Output of a DFT surrogate for possibly hypothetical materials (not first-principles results):

orthorhombic AlMnCo (211) (space group #74); ML-RPBE; energy of adsorption of CH$_3$ (GGA-RPBE) 0.5 eV
orthorhombic ZrTa$_2$Si (131) (space group #63); an ML model of the study of adsorption in HSE06 (starting from r2SCAN's structures); HSE06 adsorption energy of OH -2.4 eV
hexagonal Ti$_3$Sn (0001) (space group #194); ML-DFT-r2SCAN; r²SCAN adsorption energy of S -3.8 eV
TaVW14 (space group Cmmm), (010) surface; ML-DFT-r2SCAN; r²SCAN adsorption energy of H -1.0 eV
orthorhombic NbCrB$_3$ (131) (space group #63); ML-RPBE; energy of chlorine adsorption with the revised Perdew–Burke–Ernzerhof (RPBE) functional -1.2 eV
tetragonal Sr$_2$Mg$_{19}$Co$_3$Ag$_6$ (101) (space group #127); an ML model of the study of adsorption in HSE06+D4 (starting from r2SCAN's structures); HSE06+D4 adsorption energy of nitrogen -1.1 eV
cubic Cs$_2$HgMnBr$_6$ (111) (space group #225); an ML model of the study of adsorption in HSE06+D4 (starting from r2SCAN's structures); HSE06+D4 adsorption energy of hydrogen 0.2 eV
orthorhombic In$_2$Ru$_3$Ge$_5$ (121) (space group #72); ML-RPBE; energy of adsorption of CO (GGA-RPBE) -1.6 eV
V3Zn (space group Cmmm), (001) surface; ML-BEEF-vdW, on RPBE's structures; BEEF-vdW hydrogen adsorption energy E$_{ads}$ -0.9 eV
orthorhombic Mo$_2$ScRh$_2$ (112) (space group #71); ML-BEEF-vdW, on RPBE's structures; CO adsorption energy (BEEF-vdW) -2.0 eV
tetragonal LaTi$_2$Bi$_2$O$_2$ (101) (space group #129); ML-BEEF-vdW, on RPBE's structures; CO adsorption energy (BEEF-vdW) -1.4 eV
BaPtAl (space group R-3m), (0001) surface; ML-DFT-r2SCAN; r2SCAN-calculated adsorption energy E$_{ads}$ for CO -0.9 eV
HfFe4Ge2 (space group Pnnm), (010) surface; an ML model of the study of adsorption in HSE06 (starting from r2SCAN's structures); HSE06 adsorption energy of H -0.7 eV
orthorhombic Mg$_5$SbAs$_3$ (010) (space group #61); ML-RPBE; energy of nitrogen adsorption with the revised Perdew–Burke–Ernzerhof (RPBE) functional 0.8 eV
cubic TaAl$_3$ (110) (space group #225); ML-DFT-r2SCAN; r2SCAN-calculated adsorption energy E$_{ads}$ for NH$_3$ -1.1 eV
monoclinic HfPd$_5$ (011) (space group #6); ML-BEEF-vdW, on RPBE's structures; CO adsorption energy (BEEF-vdW) -1.5 eV
orthorhombic Pd$_3$Se (112) (space group #63); ML-RPBE; energy of adsorption of CO (GGA-RPBE) -1.4 eV
trigonal Au$_2$SbSe$_3$ (10$\bar{1}$2) (space group #164); ML-RPBE; energy of nitrogen adsorption with the revised Perdew–Burke–Ernzerhof (RPBE) functional 1.9 eV
orthorhombic SrMg$_2$ZnO$_4$ (010) (space group #29); an ML model of the study of adsorption in HSE06 (starting from r2SCAN's structures); HSE06 adsorption energy of F 0.2 eV
orthorhombic Cu$_2$Ta$_2$O$_7$ (110) (space group #43); an ML model of the study of adsorption in HSE06+D4 (starting from r2SCAN+rVV10's structures); HSE06+D4 adsorption energy of oxygen 3.0 eV
Sb4Se3S3 (space group Pmc21), (010) surface; an ML model of the study of adsorption in HSE06+D4 (starting from r2SCAN+rVV10's structures); HSE06+D4 adsorption energy of hydrogen 0.7 eV
hexagonal InNb$_6$N$_3$ (0001) (space group #194); an ML model of the study of adsorption in HSE06+D4 (starting from r2SCAN+rVV10's structures); HSE06+D4 adsorption energy of oxygen -2.5 eV
tetragonal MnCuGe$_2$ (001) (space group #129); an ML model of the study of adsorption in HSE06+D4 (starting from r2SCAN's structures); HSE06+D4 adsorption energy of hydrogen -0.1 eV
Sc2TiV2NiSn5 (space group R3m), (11-20) surface; an ML model of the study of adsorption in HSE06+D4 (starting from r2SCAN's structures); HSE06+D4 adsorption energy of fluorine -2.5 eV
cubic PdMg$_3$N (100) (space group #221); ML-RPBE; energy of nitrogen adsorption with the revised Perdew–Burke–Ernzerhof (RPBE) functional 0.1 eV
tetragonal Cd$_{14}$Si$_2$Sn$_7$Te$_{22}$ (100) (space group #83); ML-RPBE; energy of hydrogen adsorption with the revised Perdew–Burke–Ernzerhof (RPBE) functional 0.2 eV
Sr2MgPt2 (space group Immm), (001) surface; ML-RPBE; energy of hydrogen adsorption with the revised Perdew–Burke–Ernzerhof (RPBE) functional -0.3 eV
rhombohedral Nb$_2$O$_3$ (11$\bar{2}$0) (space group #167); ML-DFT-r2SCAN; r²SCAN adsorption energy of F -2.3 eV
CaIn8 (space group I4/mmm), (001) surface; ML-RPBE; energy of hydrogen adsorption with the revised Perdew–Burke–Ernzerhof (RPBE) functional 0.5 eV
tetragonal Ti$_4$Cu$_2$Mg$_3$ (110) (space group #139); an ML model of the study of adsorption in HSE06+D4 (starting from r2SCAN's structures); energy of adsorption of H$_2$O from the D4-corrected HSE06 hybrid functional -1.0 eV
SmZrC (space group C2/m), (100) surface; an ML model of the study of adsorption in HSE06+D4 (starting from r2SCAN's structures); energy of adsorption of OH from the D4-corrected HSE06 hybrid functional -2.9 eV
monoclinic Pd$_5$Te$_2$ (100) (space group #15); an ML model of the study of adsorption in HSE06 (starting from r2SCAN's structures); HSE06 adsorption energy of H -0.1 eV